Surrogate-model predictions (not first-principles results):

ML-r2SCAN with HSE06 band edges predicts that N_O in palmierite-type Ba3V2O8 (in the growth environment that most promotes this defect) (remark: further charges may be stable) has a formation energy with Fermi level at valence band top (charge 0) of 2.23 eV.

ML-r2SCAN+rVV10 predicts that tetragonal CuGaSe2 (103) with an orthorhombic perovskite NaMgF3 (010) overlayer, coincidence cell 2 has an interface dipole of -0.96 eV.

ML-r2SCAN+U gives monoclinic Sr7Mn4O15 (space group P21/c, monoclinic) a distance to the next valence band of its spin of 0.001 eV.

ML-r2SCAN+rVV10 predicts that monoclinic GeS2 (space group P21/c, monoclinic) has a distance to the next valence band of 0.001 eV.

ML-r2SCAN shifted to the HSE06 gap gives orthorhombic CsK2CrH6 (space group Pnnm, orthorhombic) an efficiency of an ideal solar cell 0.5 μm thick by direct absorption of 0.0 %.

ML-DFT (r2SCAN) gives monoclinic Ca8Au2N3 (space group C2/m, monoclinic) an absorption of a small sphere in water (700 to 1350 nm) of 16.6 μm²/μm³.

ML-DFT (r2SCAN) predicts that orthorhombic TaW2Ga (space group Immm, orthorhombic) has an elastic constant (C12) of 185 GPa.

ML-r2SCAN+rVV10 gives tetragonal Cu2CdSnS4 (001) with a CrB-type TaB (010) overlayer a shortest distance across of 2.30 Å.